Machine-learning estimates, not calculations

Crystal	Space group	System	Method	Result
hafnium dioxide	Pca2$_1$	fluorine–tellurium complex ($\mathrm{F_{O}}$–$\mathrm{Te_{O}}$)	ML-HSE06	binding energy E$_b$ for Fermi energy at the conduction band edge (energy released on pairing) 1.08 eV
3C-silicon carbide	-	gallium–magnesium complex ($\mathrm{Ga_{Si}}$–$\mathrm{Mg_{Si}}$)	ML-predicted HSE06	binding energy E$_b$ for Fermi energy at mid-gap (energy released on pairing) -0.38 eV
alpha-quartz silicon dioxide	-	complex of boron incorporated on the silicon sublattice and a vanadium interstitial	ML-HSE06	binding energy E$_b$ for $\mathrm{B_{Si}}^{-}$ + $\mathrm{vanadium_{i}}^{0}$ ⇌ ($\mathrm{B_{Si}}$-$\mathrm{vanadium_{i}}$)$^{-}$ (energy released on pairing) 0.48 eV
m-zirconium oxide	-	carbon–lithium complex ($\mathrm{C_{O}}$–$\mathrm{Li_{Zr}}$)	ML-HSE06	binding energy E$_b$ for $\mathrm{C_{O}}^{0}$ + $\mathrm{Li_{Zr}}^{3-}$ ⇌ ($\mathrm{C_{O}}$-$\mathrm{Li_{Zr}}$)$^{3-}$ (energy released on pairing) 0.52 eV
hexagonal gallium(III) nitride	-	lithium–vacancy complex ($\mathrm{Li_{Ga}}$–$\mathrm{Vac_{Ga}}$)	surrogate HSE06	binding energy E$_b$ for Fermi energy at the valence band edge (energy released on pairing) 1.8 eV
β-Ga2O3	C2/m	Li on Ga's site next to Re on Ga's site	estimated HSE06	binding energy E$_b$ for neutral defects (energy released on pairing) 5.03 eV